Surrogate-model predictions for possibly hypothetical materials (not simulated directly).

Calculations on CdSn3Sr2Zn4 (P-4m2, #115) with ML-DFT-r2SCAN yield an enthalpy of formation of -0.4 eV per atom.
With ML-r2SCANh, we obtain for BiLaO6Pb (P312, #149) (remark: without LO-TO splitting) a top zone-centre optical mode of 608 cm⁻¹.
Calculations on GaS (0001) with a Co2FeAl (100) overlayer with ML-r2SCAN+rVV10 (remark: this method failed a lab check) yield an interface separation energy of 1.1 J/m^2.
With ML-DFT-HSE06, we obtain for a native F interstitial in fluorite calcium fluoride (remark: further charges may be stable) an acceptor level (-/0) above Ev of 1.9 eV.
Calculations on Cd5Cl12I6Rb4Sr2(001) (P-1, #2) (from the bulk band edges) with ML-r2SCAN+rVV10 yield an IP of 6.7 eV.
With ML-r2SCAN+rVV10 with HSE06 band edges, we obtain for a Te (10-10)/NaH (100) heterostructure an Ev(Te) - Ev(NaH) of 0.9 eV.
Calculations on SeSn2Te (P63mc, #186) with ML-r2SCAN+rVV10 yield an enthalpy of formation of -0.3 eV per atom.
With ML-r2SCAN+rVV10, we obtain for a neutral Cd vacancy in CdGeP2 (I-42d) (Cd-rich) a ΔEf of 2.8 eV.